Machine-learning estimates, not calculations

When Re migration by the vacancy mechanism in SiC [P63mc] (4H, on Si's site, paired with a vacancy of Si, charge -2) is calculated with ML-predicted DFT (r2SCAN), the migration barrier is 3.38 eV.